## CdNiReO₆ (P312, #149)
ML-r2SCAN+U shifted to the HSE06 gap results
birefringence at long wavelengths: 0.4